{"formula": "BiOsSe", "sg": "#14", "case": "At at the Se position (At_{Se})", "xc": "ML-DD-RSH-CAM", "remark": "further charges may be stable", "transition level above valence band (+1/0) [eV]": 0.95}
{"formula": "Zn₃BeS₄", "sg": "#215", "case": "Zn on the S site (Zn_{S})", "xc": "ML-r2SCAN with HSE06 band edges", "remark": "further charges may be stable", "transition level above valence band (+1/0) [eV]": 2.17}
{"formula": "Mg2GeSb2", "sg": "P21/c", "case": "interstitial Li", "xc": "ML-DD-RSH-CAM", "remark": "further charges may be stable", "transition level above valence band (+1/0) [eV]": 0.49}
{"formula": "Bi₂Cd₃O₆", "sg": "#2", "case": "O vacancy (V_{O})", "xc": "ML-HSE06 hybrid DFT", "remark": "further charges may be stable", "transition level above valence band (+1/0) [eV]": 2.16}
{"formula": "SrLaMnNbO₆", "sg": "#7", "case": "N at the O position (N_{O})", "xc": "ML-HSE06 hybrid DFT", "remark": "further charges may be stable", "transition level above valence band (+1/0) [eV]": 0.83}
{"formula": "AgSe₃O₅N₅", "sg": "#14", "case": "O vacancy (V_{O})", "xc": "ML-HSE06 hybrid DFT", "remark": "further charges may be stable", "transition level above valence band (+1/0) [eV]": 0.49}
{"formula": "BeCN₂", "sg": "#122", "case": "S at the N position (S_{N})", "xc": "ML-HSE06 hybrid DFT", "remark": "further charges may be stable", "transition level above valence band (+1/0) [eV]": 3.29}
{"formula": "Li₂TiSe₃", "sg": "#12", "case": "F at the Se position (F_{Se})", "xc": "ML-r2SCAN with HSE06 band edges", "remark": "further charges may be stable", "transition level above valence band (+1/0) [eV]": 1.06}
{"formula": "Ca4Si2O7Cl2", "sg": "P21/c", "case": "Al on Ca's site", "xc": "ML-HSE06 hybrid DFT", "remark": "further charges may be stable", "transition level above valence band (+1/0) [eV]": 5.33}
{"formula": "magnesium germanide", "sg": "#225", "case": "Ga at the Ge position (Ga_{Ge})", "xc": "ML-HSE06 hybrid DFT", "remark": "further charges may be stable", "transition level above valence band (+1/0) [eV]": 0.01}
{"formula": "scheelite lanthanum niobate", "case": "Mo at the Nb position (Mo_{Nb})", "xc": "ML-r2SCAN with HSE06 band edges", "remark": "further charges may be stable", "transition level above valence band (+1/0) [eV]": 3.98}
{"formula": "palladium diselenide", "sg": "#14", "case": "Pd vacancy (V_{Pd})", "xc": "ML-r2SCAN+rVV10 with HSE06 band edges", "remark": "further charges may be stable", "transition level above valence band (+1/0) [eV]": 0.17}
{"formula": "Sn₃P₄", "sg": "#215", "case": "O at the P position (O_{P})", "xc": "ML-r2SCAN with HSE06 band edges", "remark": "further charges may be stable", "transition level above valence band (+1/0) [eV]": 0.69}
{"formula": "RaGdMg3AgTe3S3", "sg": "P-1", "case": "I on S's site", "xc": "ML-HSE06 hybrid DFT", "remark": "further charges may be stable", "transition level above valence band (+1/0) [eV]": 2.10}
{"formula": "Sr3ZnO4", "sg": "P4/mmm", "case": "interstitial Zn", "xc": "ML-HSE06 hybrid DFT", "remark": "further charges may be stable", "transition level above valence band (+1/0) [eV]": 2.97}
{"formula": "Mg₁₅CdSe₈S₈", "sg": "#42", "case": "Cd self-interstitial (Cdᵢ)", "xc": "ML-r2SCAN+rVV10 with HSE06 band edges", "remark": "further charges may be stable", "transition level above valence band (+1/0) [eV]": 2.63}
{"formula": "CaMg₂P₂", "sg": "#164", "case": "Ca self-interstitial (Caᵢ)", "xc": "ML-r2SCAN+rVV10 with HSE06 band edges", "remark": "further charges may be stable", "transition level above valence band (+1/0) [eV]": 2.04}
{"formula": "NiCO3", "sg": "R-3c", "case": "interstitial H", "xc": "ML-HSE06 hybrid DFT", "remark": "further charges may be stable", "transition level above valence band (+1/0) [eV]": 3.25}
{"formula": "Ga2SiTe", "sg": "I-42d", "case": "interstitial Si", "xc": "ML-r2SCAN+rVV10 with HSE06 band edges", "remark": "further charges may be stable", "transition level above valence band (+1/0) [eV]": 0.55}
{"formula": "Ba₄Cu₂O₇", "sg": "#14", "case": "Cu vacancy (V_{Cu})", "xc": "ML-r2SCAN with HSE06 band edges", "remark": "further charges may be stable", "transition level above valence band (+1/0) [eV]": 0.90}
{"formula": "Sr2YSbO6", "sg": "P21/c", "case": "Te on Sb's site", "xc": "ML-r2SCAN with HSE06 band edges", "remark": "further charges may be stable", "transition level above valence band (+1/0) [eV]": 4.20}
{"formula": "Li2BaSi", "sg": "P-43m", "case": "Ba on Li's site", "xc": "ML-HSE06 hybrid DFT", "remark": "further charges may be stable", "transition level above valence band (+1/0) [eV]": 0.48}
{"formula": "MgZnSeS", "sg": "#156", "case": "Al at the Mg position (Al_{Mg})", "xc": "ML-r2SCAN with HSE06 band edges", "remark": "further charges may be stable", "transition level above valence band (+1/0) [eV]": 2.93}
{"formula": "Ga3ScO6", "sg": "R-3", "case": "Dy on Sc's site", "xc": "ML-HSE06 hybrid DFT", "remark": "further charges may be stable; 4f levels left out", "transition level above valence band (+1/0) [eV]": 0.71}
{"formula": "Sr₃InN₃", "sg": "#176", "case": "Pr at the Sr position (Pr_{Sr})", "xc": "ML-HSE06 hybrid DFT", "remark": "further charges may be stable; 4f levels left out", "transition level above valence band (+1/0) [eV]": 1.22}
{"formula": "silver zinc tin sulfide", "sg": "#82", "case": "Al at the Zn position (Al_{Zn})", "xc": "ML-r2SCAN with HSE06 band edges", "remark": "further charges may be stable", "transition level above valence band (+1/0) [eV]": 1.61}
{"formula": "WMoS₄", "sg": "#187", "case": "H at the S position (H_{S})", "xc": "ML-HSE06 hybrid DFT", "remark": "further charges may be stable", "transition level above valence band (+1/0) [eV]": 0.43}
{"formula": "Na₄IrO₄", "sg": "#2", "case": "O self-interstitial (Oᵢ)", "xc": "ML-HSE06 hybrid DFT", "remark": "further charges may be stable", "transition level above valence band (+1/0) [eV]": 0.38}
{"formula": "NaAs", "sg": "#19", "case": "As vacancy (V_{As})", "xc": "ML-r2SCAN with HSE06 band edges", "remark": "further charges may be stable", "transition level above valence band (+1/0) [eV]": 0.73}
{"formula": "CaOs₂O₆", "sg": "#26", "case": "Br at the O position (Br_{O})", "xc": "ML-r2SCAN with HSE06 band edges", "remark": "further charges may be stable", "transition level above valence band (+1/0) [eV]": 1.47}
{"formula": "DySbO₄", "sg": "#103", "case": "Dy self-interstitial (Dyᵢ)", "xc": "ML-r2SCAN with HSE06 band edges", "remark": "further charges may be stable; 4f levels left out", "transition level above valence band (+1/0) [eV]": 3.58}
{"formula": "SrSc2S4", "sg": "Pnma", "case": "Zr on Sc's site", "xc": "ML-HSE06 hybrid DFT", "remark": "further charges may be stable", "transition level above valence band (+1/0) [eV]": 2.13}